Estimated by a model fitted to DFT

| Crystal | Symmetry | Case | Method | Remark | Result |
|---|---|---|---|---|---|
| α-quartz silicon(IV) oxide | - | Fe_{Si}–V_{O} | ML-DFT-HSE06 | shallow levels aren't counted | acceptor ionization energy (0/-1) 3.91 eV |
| 3C-carborundum | No. 216 | Cl_{C}–O_{C} | surrogate DFT-HSE06 | shallow levels aren't counted | (+2/+1) charge transition level above the VBM 1.75 eV |
| zircon-type hafnium(IV) silicate | - | Al_{Hf}–K_{Hf} | ML-DFT-HSE06 | shallow levels aren't counted | acceptor ionization energy (0/-1) 1.06 eV |
| wurtzite aluminium nitride | - | As_{N}–Ti_{Al} | ML-estimated DFT-HSE06 | shallow levels aren't counted | (+3/+2) charge transition level above the VBM 0.22 eV |